Compound; Space group; System; Functional; Result
LiPS; P213; -; ML-r2SCAN; wavenumber of the highest-lying longitudinal polar phonon 511 1/cm
In4Al2O9; P-3c1; -; ML-r2SCAN; vibrational Helmholtz energy A_vib at 200 K 61.6 meV per atom
MnCuSnO6; P42nm, tetragonal; -; ML-r2SCAN+U shifted to the HSE06 gap; RI at 589 nm (along c) 3.59
CsBiO2; C2/c, monoclinic; T = 300 K; ML-r2SCAN; mode-heat-capacity-weighted average anharmonic linewidth as a percentage of frequency 4.78
Ba7Ag8BP7Se30; I-4, tetragonal; -; ML-r2SCAN+rVV10; density ρ 5.07 g cm⁻³
TiNbInC; P-3m1, trigonal; -; ML-r2SCAN; perceptual lightness L* 75.4
trigonal magnesium iodide (0001) deposited on orthorhombic PdP2O6(010); -; -; ML-r2SCAN+rVV10; shortest nearest-neighbor distance across the interface 3.15 angstrom
InMgCuAu; F-43m, cubic; -; ML-r2SCAN; spectral reflectance R(λ) at 650 nm 68.1 %